A fitted model's guesses (not simulated directly):

1. Sm₂O₂S(01-11) on top of MgAl₂O₄(100): ML-r2SCAN+rVV10 with HSE06 band edges (remark: 4f levels left out) band offset VBM(Sm₂O₂S) − VBM(MgAl₂O₄) 2.00 eV
2. Si(111) on top of WS₂(0001): ML-r2SCAN+rVV10 with HSE06 band edges band offset VBM(Si) − VBM(WS₂) 0.11 eV
3. hexagonal CdS(10-10) on top of ZnTe(110): ML-r2SCAN+rVV10 with HSE06 band edges band offset VBM(CdS) − VBM(ZnTe) -1.20 eV
4. Sr₃GaN₃(0001) on top of GaAs(110), fit 4: ML-r2SCAN+rVV10 with HSE06 band edges band offset VBM(Sr₃GaN₃) − VBM(GaAs) -1.06 eV
5. Bi₂TeO₆(110) on top of La₂Si₂O₇(001): ML-r2SCAN+rVV10 with HSE06 band edges band offset VBM(Bi₂TeO₆) − VBM(La₂Si₂O₇) 0.14 eV
6. ZnAl₂Se₄(100) on top of SrTiO₃(110): ML-r2SCAN+rVV10 with HSE06 band edges band offset VBM(ZnAl₂Se₄) − VBM(SrTiO₃) 0.33 eV
7. AlGa₃N₄(010) [wurtzite (11-20)] on top of CaAgAs(10-10): ML-r2SCAN+rVV10 with HSE06 band edges band offset VBM(AlGa₃N₄) − VBM(CaAgAs) -2.51 eV
8. AlN(11-20) on top of Ga₂Se₃(010): ML-r2SCAN+rVV10 with HSE06 band edges band offset VBM(AlN) − VBM(Ga₂Se₃) -1.47 eV
9. CaCd₂P₂(0001) on top of TlInSe₂(100), fit 2: ML-r2SCAN+rVV10 with HSE06 band edges band offset VBM(CaCd₂P₂) − VBM(TlInSe₂) 1.05 eV
10. Bi₂SiO₅(110) on top of CuInS₂(110): ML-r2SCAN+rVV10 with HSE06 band edges band offset VBM(Bi₂SiO₅) − VBM(CuInS₂) -2.06 eV
11. V₂O₅(001) on top of Bi₂GeO₅(110): ML-r2SCAN+rVV10 with HSE06 band edges band offset VBM(V₂O₅) − VBM(Bi₂GeO₅) -2.14 eV
12. CdSnP₂(100) on top of HfS₂(0001): ML-r2SCAN+rVV10 with HSE06 band edges band offset VBM(CdSnP₂) − VBM(HfS₂) 1.06 eV
13. CaGa₄O₇(20-1) on top of trigonal La₂O₃(0001), fit 2: ML-r2SCAN+rVV10 with HSE06 band edges band offset VBM(CaGa₄O₇) − VBM(La₂O₃) -0.64 eV
14. Pnna GeAsSe(001) on P63mc BeO(0001)B, fit 3: ML-r2SCAN+rVV10 with HSE06 band edges band offset VBM(GeAsSe) − VBM(BeO) 1.63 eV
15. InN(11-20) on top of YI₃(0001): ML-r2SCAN+rVV10 with HSE06 band edges band offset VBM(InN) − VBM(YI₃) 1.36 eV
16. Ba₃Nb₂O₈(0001) on top of SrBiO₃(011): ML-r2SCAN+rVV10 with HSE06 band edges band offset VBM(Ba₃Nb₂O₈) − VBM(SrBiO₃) -2.40 eV
17. CaI₂(0001) on top of Si(100): ML-r2SCAN+rVV10 with HSE06 band edges band offset VBM(CaI₂) − VBM(Si) -1.99 eV
18. YFeO₃(110) on top of CuBS₂(101): ML-r2SCAN+rVV10 with HSE06 band edges band offset VBM(YFeO₃) − VBM(CuBS₂) -1.82 eV
19. C2/m Zn2V2O7(110) on F-43m HoAuSn(110): ML-r2SCAN+rVV10 with HSE06 band edges (remark: 4f levels left out) band offset VBM(Zn₂V₂O₇) − VBM(HoAuSn) -3.22 eV
20. P-3m1 La2O3(0001) on P-3m1 SrMg2As2(10-11), fit 2: ML-r2SCAN+rVV10 with HSE06 band edges band offset VBM(La₂O₃) − VBM(SrMg₂As₂) -2.69 eV
21. KZnF₃(110) on top of InGaAs₂(100) [zincblende (110)]: ML-r2SCAN+rVV10 with HSE06 band edges band offset VBM(KZnF₃) − VBM(InGaAs₂) -4.30 eV
22. BaSiO₃(001) on top of CuGaSe₂(101): ML-r2SCAN+rVV10 with HSE06 band edges band offset VBM(BaSiO₃) − VBM(CuGaSe₂) -2.54 eV
23. Ba₄Ta₂O₉(10-12) on top of SnO₂(101): ML-r2SCAN+rVV10 with HSE06 band edges band offset VBM(Ba₄Ta₂O₉) − VBM(SnO₂) 0.86 eV
24. LaOF(001) on top of CuCrO₂(1-102): ML-r2SCAN+rVV10 with HSE06 band edges band offset VBM(LaOF) − VBM(CuCrO₂) -1.68 eV